Within ML-r²SCAN, NaMgTiNbO6 (P1) is found to have a formation energy from the elements of -2.96 eV/atom.

The Ge(P) defect in CdSbP (C2, No. 5) (at the chemical potential limit most favorable to the defect) was studied in ML-r²SCAN+rVV10 with HSE06 band edges (remark: further charges may be stable), where its formation energy with the Fermi level at midgap equals 0.77 eV.

the CoSi2(111)–monolayer GaTe interface was studied in ML-r²SCAN+rVV10 with HSE06 band edges (remark: this method failed a lab check), where its Schottky barrier Φ_n equals 1.27 eV.

As vacancy in Mg3Si3Te3As5P3 (P63/m) was studied in ML-HSE (remark: further charges may be stable), where its acceptor ionization energy (0/−) equals 0.79 eV.

a CaSc gate electrode on amorphous Al2O3 was studied in ML-r²SCAN (remark: a learned potential made the glass; this method failed a lab check), where its WF_eff equals 3.25 eV.

Within ML-r²SCAN, a dilute Zn solute in Pd (Fm-3m) is found to have an E_sol relative to the pure solute element of -1.49 eV.

Within ML-HSE, the Sr(Bi) defect in Sr2BiSbO6 (C2/m, No. 12) (remark: further charges may be stable) is found to have an acceptor ionization energy (0/−) of 0.16 eV.

The (110) facet of Nd4Cu3Sb8 (I-42m, No. 121) was studied in ML-r²SCAN, where its work function equals 4.18 eV.